Calculated results with some random noise added

crystal & symmetry & system & functional & remark & result \\
\hline
HfZrO4 & Pc & S interstitial, q = -2, ordered ferroelectric & approximate HSE06 & In r2SCAN a form with the displaced host atom further from the guest, or the host further rearranged, lies up to 0.2 eV below the lowest compact form & diffusion barrier (within the (0 1 0) plane) 1.37 eV \\
monoclinic ZrO2 & P21/c & V_O-H_i complex & approximate HSE06 & - & binding energy (positive if they attract) (Fermi level at the conduction band's bottom) 0.62 eV \\
4H-SiC & P63mc & P on Si's site next to vanadium (V, which isn't a vacancy) on Si's site & approximate HSE06 & - & pairing energy (P$_\text{Si}^{•}$ + vanadium$_\text{Si}^{•}$ ⇌ (P$_\text{Si}$-vanadium$_\text{Si}$)$^{••}$, > 0 is attractive) -0.47 eV \\
diamond cubic Si & Fd-3m & Au_Si-Ge_Si pair & approximate HSE06 & at or just beyond a band edge in HSE06 & transition level for +2/+1 relative to the VBM 0.25 eV \\
α-quartz SiO2 & - & one F atom in an interstitial position as a nearest neighbour of the C_Si substitutional defect & approximate HSE06 & some electrons of C_Si–F_i(-3) may be the host's own; C_Si–F_i(-3) may not be converged; C_Si–F_i can rearrange into a lower defect; some electrons of C_Si(-2) may be the host's own; the host may rearrange around C_Si(-2); F_i can rearrange into a lower defect & energy lowering upon pairing, C_Si(-2) + F_i(-1) → C_Si–F_i(-3) -0.93 eV \\
WS2 & P63/mmc & P migration by the interstitial mechanism, bulk 2H, charge -1 & approximate HSE06 & - & long-range migration barrier (within the (0 0 1) plane) 2.77 eV \\
zinc-blende InP & F-43m & single N atom replacing P with one O atom in place of a host P atom as its nearest neighbour & approximate HSE06 & - & binding energy associated with N_P(0) + O_P(+1) → N_P–O_P(+1) -0.13 eV \\
zircon, ZrSiO4 & - & La at a site normally held by Zr with La at a site normally held by Zr as its nearest neighbour & approximate HSE06 & - & ε(+2/0) measured down from the conduction band edge 6.57 eV \\